Machine-learning estimates, not calculations

beta-Ga2O3 (C2/m), C_i defect and Zr substituting for Ga on neighbouring sites by ML-predicted HSE06 → binding energy (positive if they attract) (between neutral defects) 0.25 eV
monoclinic HfO2, N on O's site next to N on O's site by estimated HSE06 → defect-pair binding energy for N_O(0) + N_O(+2) → N_O–N_O(+2) 3.17 eV
wurtzite AlN, As at a N site next to Ti on the Al site by surrogate HSE06 → binding energy (attraction positive) for As_N(0) + Ti_Al(+1) → As_N–Ti_Al(+1) 0.47 eV
alpha-Al2O3 (R-3c), Cl_i interstitial next to a Na atom at an interstitial site by ML-HSE06 → charge-conserving binding energy for Cl_i(-1) + Na_i(-1) → Cl_i–Na_i(-2) 0.59 eV
monoclinic ZrO2 (P21/c), N_i interstitial beside substitutional B on the Zr sublattice by ML-HSE06 → binding energy for E_F pinned at the conduction band's bottom 0.46 eV
wurtzite GaN, nearest-neighbor pair of magnesium in place of one gallium atom and copper at a gallium site by ML-predicted HSE06 → neutral-state association energy 0.37 eV
4H-SiC (P63mc), substitutional S on the C site directly beside N substituting for Si by ML-predicted HSE06 → neutral-state association energy 3.06 eV
α-quartz SiO2 (P3221), first-neighbour pair formed by Hf substituting for Si and B substituting for Si by surrogate HSE06 → charge-conserving binding energy for B_Si(+1) + Hf_Si(0) → B_Si–Hf_Si(+1) 0.59 eV
diamond cubic Si (Fd-3m), Li_i-Si_i complex by ML-estimated HSE06 → neutral complex dissociation energy 1.2 eV
2H-MoS2 (P63/mmc), F_S-Cr_i complex by ML-predicted HSE06 → energy released by the reaction F_S(0) + Cr_i(+2) → F_S–Cr_i(+2) 0.32 eV
HfZrO4 (Pc), N interstitial directly beside La substituting for Zr, an ordered alloy by ML-predicted HSE06 → complex binding energy, La_Zr(-1) + N_i(+3) → La_Zr–N_i(+2) 0.89 eV